Provenance: each value below was estimated by a machine-learned model emulating the named method, and none was calculated or measured. Some random noise has been added.

Within the ML-predicted r2SCAN approximation, the relaxed work of separation (cost per unit area of detaching the film, with the impurity on the more favourable face) for Pd(001) deposited over an amount of F equivalent to 1/2 ML on HfO2(111) (baddeleyite structure) (remark: not checked against measurements) takes the value 1.3 J/m².
Note that the ML-predicted r2SCAN+rVV10 relaxed film-substrate work of separation for CoSi2(110) (fluorite structure) coated with Bi(0001), with Mn impurities at 9.2e14 cm⁻² at the boundary (remark: this method has passed no lab check, and failed one on pairs that react) is about 1.8 J/m².
For Pb(001)/Si-ended Mo3Si(110) (A15 structure) with 3.5 H atoms per square nanometre between film and substrate (remark: not checked against measurements), we find the ML-predicted r2SCAN work of separation (relaxed separated slabs minus the joined interface, per unit area, with the impurity on its preferred side) to be 1.0 J/m2.
We report the ML-predicted r2SCAN+rVV10 impurity-modified work of separation for Bi(0001) bonded to A-type sesquioxide-type La2O3(0001) with an amount of N equivalent to 0.57 ML in between (remark: this method failed a lab check: a work of adhesion's change between two substrates) as about 0.4 J/m².
With ML-predicted r2SCAN+rVV10, the separation energy per unit area (after relaxation, impurity kept on the side that minimizes the energy) for the CuPd(110)/VN(001) (rock salt structure) interface after the addition of O at 4.0 atoms per nm² (remark: this method has passed no lab check, and failed one on pairs that react) is 1.02 J/m2.
For the relaxed work of separation (cost per unit area of detaching the film, with the impurity on the more favourable face) of the Co(0001)/SiO2(101) (α-cristobalite structure) stack with 9.8e14 atoms/cm² of C between the layers (remark: this method failed a lab check: a work of adhesion's change between two substrates), ML-predicted r2SCAN+rVV10 yields about 0.5 J/m2.
Result for the Mo(110)/zircon-type ScPO4(100) boundary decorated with an amount of C equivalent to 0.82 ML (remark: this method failed a lab check: a work of adhesion's change between two substrates), ML-predicted r2SCAN+rVV10 level, work of separation after relaxation: 0.75 J/m².
[ML-predicted r2SCAN] The interfacial work of separation for Cr(110) bonded to La2O3(0001) (A-type sesquioxide structure) with 4.7e14 atoms/cm² of O in between (remark: not checked against measurements) is about 1.51 J/m².
If you need the work of separation (relaxed, with the impurity staying on whichever surface gives the lower energy) for the TiAl(101)/Hf-ended orthorhombic perovskite-type SrHfO3(101) interface with 6.8 atoms/nm² of Zr (remark: this method failed a lab check: a work of adhesion's change between two substrates), ML-predicted r2SCAN+rVV10 gives 2.07 J/m².
Note on an overlayer of Zn(0001) on Al-ended 211 MAX-type Ti2AlC(0001) with 7.1 atoms of F per square nanometre at the buried interface (remark: this method has passed no lab check, and failed one on pairs that react): relaxed separation work (lower of the values for leaving the impurity on the film or on the substrate) with ML-predicted r2SCAN+rVV10 is 0.69 J/m².
System: Cu(111) deposited over Ti at an areal density of 6.5 nm^-2 on Ga2O3(010) (β-gallia structure) (remark: this method failed a lab check: a work of adhesion's change between two substrates); functional: ML-predicted r2SCAN+rVV10; work of adhesion (energy per area to part the interface into relaxed surfaces, leaving the impurity where the energy is lower): about 2.8 J/m².
